Estimates for ideal, clean interfaces

compound	method	remark	work of separation per unit area [J/m^2]
P6/mmm ScB2(0001) on Cmcm TlI(111)	estimated r²SCAN+rVV10	this method failed a lab check: work of separation	1.29